Surrogate-model predictions

Ge (Fd-3m), Ru migration by the vacancy mechanism, diamond-cubic, on Ge's site, paired with a vacancy of Ge, charge +1
functional: ML-r²SCAN
migration barrier: 1.27 eV

monoclinic ZrO2 (P21/c, #14), Cl–Li complex (ClO–LiZr)
functional: surrogate HSE06
complex binding energy (energy cost of separating the pair) for (Cl_O-Li_Zr)[2+] from Cl_O[1+] + Li_Zr[1+]: 1.92 eV